{"formula": "GaMo6Te8", "sg": "No. 148", "xc": "ML-r²SCAN+rVV10", "lowest plasmon [eV]": 19.8}
{"formula": "NaMg(CO3)(OH)", "sg": "No. 7", "xc": "ML-r2SCAN", "largest clamped film e31f [C/m²]": 0.66}